These calculated values have been blurred a little, so none is exact.

The approximate DFT-HSE06 functional places the migration barrier for 3D diffusion for migration of the iron interstitial in rhombohedral lanthanum aluminium oxide (net charge 0) (remark: At the highest saddle the closed shell isn't the lowest electronic state; If the spin changes on the way, to 2 unpaired electrons, the barrier in r2SCAN could be as low as 1.96 eV; If the spin changes on the way, to 2 unpaired electrons, the barrier in HSE06 could be as low as 1.80 eV) at 2.30 eV.
The value we adopt for the approximate DFT-HSE06 migration barrier in the (0 0 1) plane of migration of the chlorine interstitial in tetragonal zirconium(IV) oxide (singly negative) (remark: The r2SCAN search in the smaller supercell gave a path whose top lies 0.7 eV above this path's highest saddle in that same cell; With this defect the whole of the smaller supercell can distort from the tetragonal structure, and fall in r2SCAN by 1.8 eV; The lowest form's or the saddle's largest moves, in the smaller cell and then in HSE06, add up to over 0.8 Å, so HSE06's value is less sure) is 0.5 eV.
Going by approximate DFT-r2SCAN, the migration barrier for 3D diffusion for migration of the nickel interstitial in corundum aluminum(III) oxide (doubly positive, unpaired electrons: 2) (remark: By the program's test, r2SCAN's top is a crossing of two electronic states, and not a smooth saddle) should be 3.48 eV.
Estimated migration barrier for 3D diffusion for migration of the chromium interstitial in tetragonal strontium titanium trioxide (doubly positive, unpaired electrons: 4) (remark: The search reached its limit of time before it had tried every likely hop, so a lower path is likelier than usual; The lowest form's or the saddle's largest moves, in the smaller cell and then in HSE06, add up to over 0.8 Å, so HSE06's value is less sure) (approximate DFT-r2SCAN): 1.58 eV.
What does approximate DFT-r2SCAN give for the migration barrier for 3D diffusion of vacancy-assisted diffusion of substitutional tungsten on platinum sites in fcc platinum? 3.63 eV.
Our approximate DFT-r2SCAN estimate of the migration barrier for 3D diffusion for migration of the aluminum interstitial in bixbyite diindium trioxide (triply positive) is about 1.54 eV.
According to approximate DFT-r2SCAN, the migration barrier in the (0 0 1) plane for He migration by the interstitial mechanism in InGaAs2 (P-4m2, ordered zinc-blende, charge 0) equals about 0.82 eV.
